- Ba2Sb2O5 (210) in Pnma, from the bulk band edges: ML-DFT (r2SCAN) ionization potential 4.70 eV
- strontium plumbate (10-14) in R-3, from the bulk band edges: ML-DFT (r2SCAN) ionization potential 6.46 eV
- OsCa2H6 (21-31) in P6_3, from the bulk band edges: ML-hybrid DFT (HSE06) ionization potential 5.34 eV
- CoLi2P2O7 (100) in P-1, from the bulk band edges: ML-r²SCAN+U ionization potential 6.58 eV
- LiLa3RuO6 in R-3c, (12-32) surface, from the bulk band edges: ML-DFT (r2SCAN) ionization potential 3.22 eV
- SnHfCo2O6 (10-1) in P2_1/c, from the bulk band edges: ML-r²SCAN+U ionization potential 6.22 eV
- AgBH4·H2O (010) in P2_1/c, from the bulk band edges: ML-hybrid DFT (HSE06) ionization potential 6.72 eV
- CuMgNaSiS4 (010) in Pmn2_1, from the bulk band edges: ML-DFT (r2SCAN) ionization potential 4.87 eV
- Ba2GdBiO6 in C2/m, (001) surface, from the bulk band edges: ML-hybrid DFT (HSE06) ionization potential 4.68 eV
- Sr3ZnTe4 in I-42m, (102) surface, from the bulk band edges: ML-r²SCAN+rVV10 ionization potential 4.74 eV
- MnTaO4F (10-1) in P-1, from the bulk band edges: ML-hybrid DFT (HSE06) ionization potential 8.88 eV
- MnLi2Si2O6 (210) in Fdd2, from the bulk band edges: ML-r²SCAN+U ionization potential 5.71 eV
- AgSrSb in Pnma, (100) surface, from the bulk band edges: ML-DFT (r2SCAN) ionization potential 1.82 eV
- C3H2K2O5 (010) in P2_1/c, from the bulk band edges: ML-DFT (r2SCAN) ionization potential 5.64 eV
- IrCdF6 (01-12) in R-3, from the bulk band edges: ML-DFT (r2SCAN) ionization potential 7.44 eV
- ordered Mg0.5Zn0.5Se (102) in Pmc2_1, from the bulk band edges: ML-hybrid DFT (HSE06) ionization potential 6.61 eV
- PdGa4Ba4Se12 (102) in P-42_1c, from the bulk band edges: ML-r²SCAN+rVV10 ionization potential 5.26 eV
- NbCuO3 (100) in P2_1/c, from the bulk band edges: ML-hybrid DFT (HSE06) ionization potential 5.98 eV
- C16H16Cl4N2O6U (1-10) in P-1, from the bulk band edges: ML-hybrid DFT (HSE06) ionization potential 7.41 eV
- scandium(III) telluride (001) in Fddd, from the bulk band edges: ML-DFT (r2SCAN) ionization potential 4.86 eV
- Mg5ZnO6 (131) in C2/m, from the bulk band edges: ML-hybrid DFT (HSE06) ionization potential 5.90 eV
- ZnSiAs2 in I-42d, (001) surface, from the bulk band edges: ML-hybrid DFT (HSE06) ionization potential 5.63 eV
- CrSrF6 (111) in Fm-3m, from the bulk band edges: ML-r²SCAN+U ionization potential 8.10 eV
- Fe2V4Ca3Ge2O20 (11-2) in P-1, from the bulk band edges: ML-r²SCAN+U ionization potential 7.57 eV